A fitted model's guesses for real and hypothetical materials (not simulated directly):

Q: What does ML-r2SCAN+rVV10 give for Ca(001) on IrSi(010) (MnP structure) (remark: this method failed a lab check)?
A: The ideal work of separation is 2.8 J m-2.